formula; space group; method; result
MnAs₂S₄; C2/m, monoclinic; ML-hybrid DFT (HSE06); high-frequency relative permittivity 8.4
W4AlSn8; Pmm2; ML-DFT (r2SCAN); predicted energy gap 0.00 eV